- non-crystalline S0.68Ge0.18As0.1Te0.04: an ML model of a learned potential dens. 2.7 g/cm³